Estimates for ideal, clean interfaces

At the estimated r²SCAN+rVV10 level, the orthorhombic ZrGe$_{2}$(010)/cubic CdS(110) interface (remark: this method failed a lab check: work of separation) shows a W$_{sep}$ of 1.25 J m-2.